* Fr4Bi3O2F15 in Pmm2, (010) surface: ML-r2SCAN meta-GGA ionisation energy 7.72 eV
* Gd6Mg2Ti3CuO18 in Immm: ML-r2SCAN meta-GGA effective mass of electrons 5.3 m₀
* GaAs1−xPx (x = 0.4375)/Al0.75Ga0.25As0.375Sb0.625 heterojunction (substrate: GaAs(001)): ML-HSE06+SOC (remark: this method failed a lab check) valence-band edge of the first layer above that of the second layer -0.61 eV
* NiSb2TeO9 in Pnma: ML-r2SCAN+U hole effective mass mh* 6.6 m₀